# Machine-learning estimates for materials that may not exist (not first-principles results)

Q: What does ML-r2SCAN meta-GGA give for AgBCo₄InS₉ [F4̄3m]?
A: The predicted band gap is 0.00 eV.